crystal; symmetry; method; directionally averaged lattice thermal conductivity κl at 300 K for a monoisotopic composition (Peierls–Boltzmann equation, r2SCAN) [W/mK]
ZnCdGe₂Sb₂P₂; #2; ML-r²SCAN; 6.6